Machine-learning estimates, not calculations

o-HfO2 in Pca21, nearest-neighbor pair of a F atom at an interstitial site and Sc at a Hf site by ML-estimated HSE06 (remark: shallow levels aren't counted) → energy of the -1/-2 transition below the conduction band bottom 4.6 eV
diamond cubic Si in Fd-3m, Te on the Si site next to a Li_i interstitial by surrogate HSE06 (remark: shallow levels aren't counted) → transition level below conduction band (+3/+2) 0.91 eV
bulk hexagonal BN, As_N-P_N complex by ML-estimated HSE06 (remark: shallow levels aren't counted) → 0/-2 level below the conduction band minimum 0.52 eV
InGaZnO4 in P2/m, Ba on the Ga sublattice in the first coordination shell of the Al-on-Ga substitution, an ordered alloy by ML-predicted HSE06 (remark: shallow levels aren't counted) → +1/0 transition level relative to the CBM (downward) 2.21 eV
α-Al2O3 in R-3c, boron replacing an aluminum atom next to zinc substituting for aluminum by ML-estimated HSE06 (remark: shallow levels aren't counted) → E_C − ε(+1/0) 7.34 eV
β-Si3N4, Fe_Si-Mn_i complex by ML-HSE06 (remark: shallow levels aren't counted) → transition level below conduction band (0/-1) 2.46 eV
fluorite CaF2, O_F substitution beside As replacing a F atom by ML-predicted HSE06 (remark: shallow levels aren't counted) → +1/0 thermodynamic level below the CBM 5.13 eV
wurtzite AlN, 1NN complex of Hf on the Al sublattice with the I_N substitutional defect by ML-HSE06 (remark: shallow levels aren't counted) → charge transition level (+2/+1) below the conduction band minimum 2.01 eV
β-Ga2O3 in C2/m, nearest-neighbor pair of Zr at a Ga site and Se on the O site by estimated HSE06 (remark: shallow levels aren't counted) → charge transition level (+5/+3) below the conduction band minimum 3.7 eV
monoclinic ZrO2, Hf on Zr's site next to interstitial Co by ML-predicted HSE06 (remark: shallow levels aren't counted) → E_C − ε(0/-1) 0.4 eV
hexagonal La2O3, complex of substitutional sulfur on the oxygen sublattice and scandium at a lanthanum site by ML-estimated HSE06 (remark: shallow levels aren't counted) → depth of the +4/+2 level below the CBM 3.67 eV
zinc-blende BAs, complex of Na at a B site and an extra, interstitial Be atom by surrogate HSE06 (remark: shallow levels aren't counted) → depth of the 0/-1 level below the CBM 1.03 eV